Values estimated by a neural network.

ML-r2SCAN+U gives monoclinic BiLa₇Ba₃O₁₃ [Pm, #6] an estimated band-gap energy of 0.79 eV.